Estimates, from a fitted model

<!-- Zn(HSe)2 ML-estimated highest zone-centre phonon frequency: 1943 wavenumbers -->
One useful number: Sr2ZnSO6 has an ML-estimated highest optical phonon frequency of 1249 cm⁻¹.
OK so TaNS has an ML-estimated highest phonon frequency of 668 cm⁻¹.